Surrogate-model predictions for materials that may not exist.

ML-HSE gives Hf4WO11 [C2] a predicted E_gap of 4.36 eV. ML-r2SCAN+U predicts that WNi2CdO6 [R3] has a CBM effective mass of 3.3 mₑ.